crystal	space group	theory	mean interband ε2 from 800 to 2500 nm
ScRhPt2	P4/mmm	ML-r2SCAN	36.0